Compound & Theory & n-type Schottky barrier height [eV] \\
\hline
Cu(111) on SrHfO3(001) (orthorhombic perovskite structure) & ML-r²SCAN+rVV10 with HSE06 band edges & 2.14 \\